Estimated by a model fitted to DFT

Within ML-r2SCAN+rVV10, MgF2 (100) covered by LaRh (001) (remark: this method failed a lab check: work of separation) is found to have a W_sep of 0.56 J/m^2.